All results below come from a machine-learned surrogate that estimates what the named method would give; none is a calculation or measurement. Some random noise has been added.

The interface segregation energy (lowest-energy interface site minus semiconductor bulk site) that surrogate DFT (r2SCAN) assigns to the Zn-on-Si substitution at the interface that Si (111) forms with TaN (remark: an idealized interface) is about -3.38 eV.
When the Ni interstitial at the Si (100) face beneath a layer of a-Y2O3 (remark: an idealized interface; a learned potential made the glass) is treated with surrogate DFT (r2SCAN), the interface segregation energy (referenced to the dopant inside the semiconductor, negative if the best interface site attracts it) is 0.1 eV.
The value we adopt for the surrogate DFT (r2SCAN) interface segregation energy (referenced to the dopant inside the semiconductor, negative if the best interface site attracts it) of an interstitial Na atom at the interface of SiGe (110) with an overlayer of PtSi (remark: an idealized interface) is -2.1 eV.
We report the surrogate r²SCAN+rVV10 interfacial work of separation for TiN (001) bonded to fluorite-type ThO2 (111) with 0.27 ML of B in between (remark: this method failed a lab check: a work of adhesion's change between two substrates) as 1.35 J m-2.
We report the surrogate DFT (r2SCAN) dopant segregation energy for substitutional Ge on the Si site at the interface of a-Al0.6Si0.4O1.7 on Si (100) (remark: an idealized interface; a learned potential made the glass) as -0.2 eV.
We consider an interstitial Nb atom in the interfacial region of Ni3Ge/SiGe (100) (remark: an idealized interface), for which the surrogate DFT (r2SCAN) segregation energy (minimum dopant energy over interface sites minus its energy within the semiconductor) is -2.5 eV.
What does surrogate DFT (r2SCAN) give for the segregation energy (negative when the best interface site is more stable than a site inside the semiconductor) of S on a host lattice site located at the SiGe (110)/ZrGe2 boundary (remark: an idealized interface)? -2.22 eV.
We report the surrogate hybrid DFT (HSE06) complex binding energy for neutral defects (positive = bound) for the In_Zr-Al_i associate in monoclinic zirconia (P21/c) as 5.4 eV.
